Machine-learning estimates, not calculations

| compound | case | theory | remark | result |
|---|---|---|---|---|
| wurtzite AlN | first-neighbour pair formed by Li at an interstitial site and one Fe atom in place of a host Al atom | ML-estimated HSE06 | - | binding energy of the complex formed via Fe_Al(0) + Li_i(+1) → Fe_Al–Li_i(+1) 0.14 eV |
| diamond cubic Si | In at a Si site next to substitutional Pd on the Si sublattice | estimated HSE06 | shallow levels aren't counted | E(0/-1) − E_VBM 0.76 eV |